Surrogate-model predictions

Task: estimate the ML-predicted r2SCAN+rVV10 result for monoclinic Ta6S (100) on top of cubic SrMg (111).
Answer: W_sep 1.9 J m-2

Task: estimate the ML-predicted r2SCAN+rVV10 result for Pbcn AlTaO4(010) on Pnma PbCl2(100).
Answer: W_sep 0.53 J m-2

Task: estimate the ML-predicted r2SCAN+rVV10 result for Au(111) on V-ended V3Si(111) (A15 structure) (remark: this method has passed no lab check, and failed one on pairs that react).
Answer: W_sep 3.42 J m-2

Q: What does ML-predicted r2SCAN+rVV10 give for cubic FeCo (110) on top of cubic Si (100) (remark: this method failed a lab check: work of separation)?
A: The W_sep is 3.37 J m-2.

Task: estimate the ML-predicted r2SCAN+rVV10 result for Fd-3m ScNi2(100) on Cmce KO(110) (remark: this method failed a lab check: work of separation).
Answer: W_sep 1.53 J m-2

Task: estimate the ML-predicted r2SCAN+rVV10 result for a Ru (0001) coating on C-terminated Ti3AlC (001) (remark: this method has passed no lab check, and failed one on pairs that react).
Answer: W_sep 4.51 J m-2

Task: estimate the ML-predicted r2SCAN+rVV10 result for orthorhombic Cs2Se3 (110) on top of rhombohedral KLaTe2 (0001).
Answer: W_sep 0.39 J m-2

Task: estimate the ML-predicted r2SCAN+rVV10 result for Au(001) on B-ended ScB2(11−21) (aluminium diboride structure) (remark: this method has passed no lab check, and failed one on pairs that react).
Answer: W_sep 2.79 J m-2

Q: What does ML-predicted r2SCAN+rVV10 give for cubic HfO2 (110) on top of tetragonal CdSnAs2 (110)?
A: The W_sep is 0.9 J m-2.

Q: What does ML-predicted r2SCAN+rVV10 give for marcasite-type CuSe2 (101) on top of monoclinic As2Te3 (201) (remark: this method failed a lab check: work of separation)?
A: The W_sep is 0.27 J m-2.

Q: What does ML-predicted r2SCAN+rVV10 give for tetragonal Zr2Ni (211) on top of wurtzite-stannite Cu2ZnSiS4 (010) (remark: this method failed a lab check: work of separation)?
A: The W_sep is 2 J m-2.

Task: estimate the ML-predicted r2SCAN+rVV10 result for orthorhombic ZrGe2 (010) on top of orthorhombic Pb2OClF (010) (remark: this method failed a lab check: work of separation).
Answer: W_sep 0.89 J m-2